Crystal & Space group & Functional & Transverse sound speed [km/s] \\
\hline
CaCoO₄B & Pnma & ML-r2SCAN+U & 4.22 \\
Nb2Ir2GaSb & I-42d & ML-r2SCAN & 2.70 \\
RhNd₃O₆ & R-3 & ML-r2SCAN & 2.57 \\
GaTa₃Si₃ & P3₂21 & ML-r2SCAN & 3.39 \\
AgCaTe & Imm2 & ML-r2SCAN & 1.82 \\
BaCa6Mg2 & C2/m & ML-r2SCAN & 2.15 \\
Sc₂O & I4/mmm & ML-r2SCAN & 4.26 \\
SrLi₂GeO₄ & I-42m & ML-r2SCAN & 3.50 \\
HgB₈Mo₁₀Pt & Pmmm & ML-r2SCAN & 3.57 \\
SrCaSb₄Sn₂ & Cm & ML-r2SCAN & 1.65 \\
Y4Pt & I41/amd & ML-r2SCAN & 1.95 \\
Ge₈H₁₁N₄NaO₈ & P-1 & ML-r2SCAN+rVV10 & 1.89 \\
Ga₂NiLa₂ & Cmcm & ML-r2SCAN & 1.63 \\
RhGaCaO₆ & P-31c & ML-r2SCAN & 3.17 \\
Rb2SnTe4 & C2/m & ML-r2SCAN+rVV10 & 1.29 \\
V₂Ca₂O₇ & C2/m & ML-r2SCAN & 3.32 \\